Machine-learning estimates, not calculations

- Fm-3m Fe3Al(100) on F-43m GaAs(100): ML-predicted r2SCAN+rVV10 (remark: this method failed a lab check: work of separation) ideal work of separation 2.95 J m⁻²
- SrTl(110)/tetragonal PbTiO$_{3}$(210): ML-predicted r2SCAN+rVV10 (remark: this method failed a lab check: work of separation) ideal work of separation 1.67 J m⁻²
- Fm-3m Pt(110) on P-4m2 InGaP2(112) [zincblende (110)]: ML-predicted r2SCAN+rVV10 (remark: this method failed a lab check: work of separation) ideal work of separation 3.6 J m⁻²
- BaAg$_{2}$(011)/Ba$_{2}$ZnN$_{2}$(110): ML-predicted r2SCAN+rVV10 (remark: this method failed a lab check: work of separation) ideal work of separation 0.75 J m⁻²
- MoB(110) with a Rh(111) overlayer: ML-predicted r2SCAN+rVV10 (remark: this method has passed no lab check, and failed one on pairs that react) ideal work of separation 4.65 J m⁻²
- YPt$_{3}$(111)/K$_{2}$SO$_{4}$(100): ML-predicted r2SCAN+rVV10 (remark: this method failed a lab check: work of separation) ideal work of separation 0.86 J m⁻²
- K$_{2}$MgH$_{4}$(001)/As$_{2}$Te$_{3}$(100): ML-predicted r2SCAN+rVV10 ideal work of separation 0.19 J m⁻²
- ZrTe$_{3}$(001)/SrTl(111): ML-predicted r2SCAN+rVV10 ideal work of separation 1.15 J m⁻²
- BaAg$_{2}$(011)/SnS(100): ML-predicted r2SCAN+rVV10 (remark: this method failed a lab check: work of separation) ideal work of separation 0.75 J m⁻²
- TbAs(100)/SiSe$_{2}$(110): ML-predicted r2SCAN+rVV10 (remark: this method failed a lab check: work of separation) ideal work of separation 0.31 J m⁻²
- Pbam Ti9Se2(010) on Fm-3m ScSe(100): ML-predicted r2SCAN+rVV10 ideal work of separation 1.17 J m⁻²
- Nb(110)/LiGa(111): ML-predicted r2SCAN+rVV10 ideal work of separation 2.14 J m⁻²
- Nd$_{2}$O$_{2}$Te(103)/KDyS$_{2}$(10-14): ML-predicted r2SCAN+rVV10 ideal work of separation 0.99 J m⁻²
- TaB(101) with a V(110) overlayer: ML-predicted r2SCAN+rVV10 (remark: this method has passed no lab check, and failed one on pairs that react) ideal work of separation 4.74 J m⁻²
- P63/m Nb3Te4(10-10) on R-3m Sb(01-15): ML-predicted r2SCAN+rVV10 ideal work of separation 0.73 J m⁻²
- NbAu$_{2}$(10-10)/Os(10-11): ML-predicted r2SCAN+rVV10 ideal work of separation 5.79 J m⁻²
- P21/c Ag2SiS3(001) on I4/mmm CaO2(001): ML-predicted r2SCAN+rVV10 ideal work of separation 0.43 J m⁻²
- BaNb$_{7}$O$_{9}$(001)/PbSe(110): ML-predicted r2SCAN+rVV10 (remark: this method failed a lab check: work of separation) ideal work of separation 0.82 J m⁻²
- Ti$_{6}$Ge$_{5}$(110)/Fe$_{3}$C(010): ML-predicted r2SCAN+rVV10 ideal work of separation 4.06 J m⁻²
- Sr$_{3}$GeO(010)/LuNbO$_{4}$(010): ML-predicted r2SCAN+rVV10 ideal work of separation 1.16 J m⁻²
- Ti$_{2}$N(210)/Pd$_{2}$Si(11-21): ML-predicted r2SCAN+rVV10 ideal work of separation 3.59 J m⁻²
- Y$_{3}$TaO$_{7}$(110)/GdVO$_{4}$(100): ML-predicted r2SCAN+rVV10 ideal work of separation 1.61 J m⁻²
- Pd(110)/NiSi$_{2}$(111): ML-predicted r2SCAN+rVV10 ideal work of separation 4.17 J m⁻²
- MoSi$_{2}$(110)/RbHoO$_{2}$(10-14): ML-predicted r2SCAN+rVV10 (remark: this method failed a lab check: work of separation) ideal work of separation 0.89 J m⁻²
- bcc W(110)/Na$_{3}$OCl(110): ML-predicted r2SCAN+rVV10 (remark: this method failed a lab check: work of separation) ideal work of separation 0.47 J m⁻²
- OsAl$_{2}$(001)/CaSO$_{4}$(010): ML-predicted r2SCAN+rVV10 ideal work of separation 0.86 J m⁻²
- Yb(111)/Sc$_{3}$InN(111): ML-predicted r2SCAN+rVV10 ideal work of separation 2.22 J m⁻²
- NiMnSb(111)/Pd(100): ML-predicted r2SCAN+rVV10 ideal work of separation 4.2 J m⁻²
- BaO(100)/Ca$_{2}$ZnN$_{2}$(001): ML-predicted r2SCAN+rVV10 ideal work of separation 0.67 J m⁻²
- Fm-3m Co2MnSn(100) on Im-3m W(110): ML-predicted r2SCAN+rVV10 ideal work of separation 5.25 J m⁻²
- CuAl$_{2}$(101)/As$_{2}$Te$_{3}$(001): ML-predicted r2SCAN+rVV10 (remark: this method failed a lab check: work of separation) ideal work of separation 0.95 J m⁻²
- WSe$_{2}$(0001)/AgCoO$_{2}$(0001): ML-predicted r2SCAN+rVV10 ideal work of separation 0.93 J m⁻²